Machine-learning estimates, not calculations

| Formula | Symmetry | System | Functional | Migration enthalpy [eV] |
|---|---|---|---|---|
| HfO2 | P21/c | barium hopping via vacancies, monoclinic, on Hf's site, paired with a vacancy of Hf, charge -6 | ML-estimated r2SCAN | 3.24 |